Compound, Symmetry, System, Method, Remark, Result
crystalline Nb3HfC4 on amorphous HfSiO4, -, -, ML-DFT (r2SCAN), a learned potential made the glass; this method failed a lab check, effective workfunction Φ_eff 4.40 eV
HfSc₂SnDy₆Se₁₁S₃, "P2/m, no. 10", -, ML-r2SCAN+rVV10, -, shear modulus G 31.8 GPa
(102) Ga₁₀Zn₃Mg₂Si₂Ge₃As₂₀ surface, "I4̄2m, no. 121", -, ML-DFT (r2SCAN), -, ionization potential (IP) 5.20 eV
PtSn₃Se₂, "P6̄m2, no. 187", -, ML-r2SCAN+rVV10, -, ΔHf -0.41 eV atom⁻¹
MnYSrN₄, "P2₁/m, no. 11", -, ML-DFT (r2SCAN), -, εs 16.6
(101̄) GdSb₂O₄I surface, "P2₁/c, no. 14", from the bulk band edges, ML-DFT (r2SCAN), -, ionization potential (IP) 5.78 eV
Bi₂Se₉P₂, "R3, no. 146", -, ML-hybrid DFT (HSE06), -, high-frequency dielectric constant 8.2
Cr₂GeTe₄, "Fd3̄m, no. 227", -, ML-hybrid DFT (HSE06), -, estimated energy band gap 0.00 eV
OsRb₂Br₅F, "I4/mmm, no. 139", -, ML-r2SCAN+rVV10, -, ΔHf -1.31 eV atom⁻¹
Ca3(AsO4)2, C2/m, -, ML-DFT (r2SCAN), -, εs 13.6
(102) V₄Al₆Ca₅O₂₄ surface, "I4₁22, no. 98", -, ML-DFT (r2SCAN), -, ionization potential (IP) 6.04 eV
Fd-3m TiW(110) [bcc (110)] on Cmc21 Si2N2O(100), -, -, ML-r2SCAN+rVV10 with HSE06 band edges, this method failed a lab check, φBn 3.49 eV
C₆H₁₆In₂As₂Se₅, "C2/c, no. 15", -, ML-r2SCAN+rVV10, -, CBM effective mass 0.95 m_0
LuLiO₂, "I4₁/amd, no. 141", -, ML-DFT (r2SCAN), without LO-TO splitting, highest Γ-point phonon frequency 507 1/cm
Zr₃Cs₁₅Ge₅Te₁₅, "P2₁, no. 4", -, ML-DFT (r2SCAN), -, shear modulus G 5.5 GPa
Ca₃S₈O₂₀, "P4̄3m, no. 215", -, ML-DFT (r2SCAN), -, effective hole mass 26.9 m_0